ZnxMg1−xS (x = 0.25)/GaAs heterojunction (substrate: GaAs(110)) / ML-HSE06+SOC / predicted band gap E_g of Zn0.25Mg0.75S 3.99 eV
In0.6875Al0.3125As/AlAs0.4375Sb0.5625 on InP(001) / ML-HSE06+SOC / predicted band gap E_g of In0.6875Al0.3125As 1.00 eV
CdxMg1−xS (x = 0.0625)/ZnSe heterojunction (substrate: Ge(001)) / ML-HSE06+SOC / predicted band gap E_g of Cd0.0625Mg0.9375S 4.28 eV
ZnxCd1−xSe (x = 0.3125)/AlxGa1−xSb (x = 0.75) heterojunction (substrate: InAs(001)) / ML-HSE06+SOC / predicted band gap E_g of Zn0.3125Cd0.6875Se 1.42 eV
AlxGa1−xAs (x = 0.8125)/InAs1−xPx (x = 0.375) heterojunction (substrate: InP(001)) / ML-HSE06+SOC / predicted band gap E_g of Al0.8125Ga0.1875As 1.61 eV
In0.5Al0.125Ga0.375As/In0.125Ga0.875Sb on In0.75Al0.25As(001) / ML-HSE06+SOC / predicted band gap E_g of In0.5Al0.125Ga0.375As 0.64 eV
InAs/In0.375Al0.625As0.875Sb0.125 heterojunction (substrate: In0.5Al0.5As(001)) / ML-HSE06+SOC / predicted band gap E_g of InAs 0.323 eV
CdSe/Hg0.1875Cd0.0625Mg0.75Se heterojunction (substrate: ZnTe(001)) / ML-HSE06+SOC / predicted band gap E_g of CdSe 1.38 eV